Machine-learning estimates for known or invented materials (not first-principles results):

When amorphous hafnium titanium zirconium oxide (Ti/(Hf+Ti+Zr) = 0.35, Zr/(Hf+Ti+Zr) = 0.22) is calculated with ML-r2SCAN+rVV10 (remark: a learned potential made the glass), the gravimetric density is 6.77 g cm⁻³.

When BaCu3AgIr3 [P1, No. 1] is calculated with ML-DFT (r2SCAN), the free-carrier plasma frequency is 2.60 eV.